Surrogate-model predictions

Within surrogate HSE06, a pair made of a substitutional In impurity at the Hf site and a substitutional As impurity at the O site in m-hafnia (remark: shallow levels aren't counted) is found to have a (+4/+2) CTL above the VBM of 1.95 eV.